Task: estimate the ML-r2SCAN+U result for rhombohedral Mn2ZrSnO6 (R3, rhombohedral) (remark: without LO-TO splitting).
Answer: highest-frequency Γ mode without LO–TO splitting 693 cm^-1

Q: What does ML-HSEsol give for tetragonal LiMgGaAs2 (P-4m2, tetragonal) (remark: without LO-TO splitting)?
A: The highest-frequency Γ mode without LO–TO splitting is 384 cm^-1.

Task: estimate the ML-r²SCAN result for hexagonal Gd2Nb9Se16S (P63/mmc, hexagonal) (remark: without LO-TO splitting).
Answer: highest-frequency Γ mode without LO–TO splitting 346 cm^-1

Task: estimate the ML-r2SCAN+rVV10 result for Ba6SeS2O3 (P4/nmm) (remark: without LO-TO splitting).
Answer: highest-frequency Γ mode without LO–TO splitting 391 cm^-1